Compound  Symmetry  Theory  CBM effective mass [m_e]
cubic AlRbCs<sub>2</sub>F<sub>6</sub>  Fm-3m  ML-r²SCAN+rVV10  0.44
orthorhombic CuYKO<sub>3</sub>  Cmcm  ML-DFT (r2SCAN)  6.8
trigonal MoAlTiNa<sub>2</sub>Cl<sub>12</sub>  P-31m  ML-r²SCAN+U+rVV10  13.1
monoclinic RhAuSr<sub>2</sub>S<sub>6</sub>  C2/m  ML-DFT (r2SCAN)  0.98
BaCdGeS4  Fdd2  ML-r²SCAN+rVV10  0.72
BaNbF7  Cmc21  ML-DFT (r2SCAN)  19.9
orthorhombic GdBaKO<sub>3</sub>  Cmcm  ML-DFT (r2SCAN)  0.57
Rb2Be3ZnAg2F12  C2  ML-DFT (r2SCAN)  0.67
orthorhombic LaCaLiS<sub>3</sub>  Cmcm  ML-DFT (r2SCAN)  0.63
ZrV2NiSnO10  P21  ML-r²SCAN+U  5.0
monoclinic C<sub>8</sub>H<sub>4</sub>Si<sub>6</sub>  C2/c  ML-r²SCAN+rVV10  1.07
orthorhombic Ni<sub>3</sub>LiBa<sub>8</sub>O<sub>12</sub>  Pca2<sub>1</sub>  ML-r²SCAN+U  19.6
monoclinic CeRb<sub>2</sub>GeTe<sub>4</sub>  P2/m  ML-r²SCAN+rVV10  24.9
monoclinic FeSbP  P2<sub>1</sub>/c  ML-DFT (r2SCAN)  1.46
monoclinic RbN<sub>2</sub>H<sub>6</sub>Br  C2  ML-r²SCAN+rVV10  0.43
monoclinic ThBaK<sub>2</sub>S<sub>4</sub>  P2/m  ML-r²SCAN+rVV10  0.82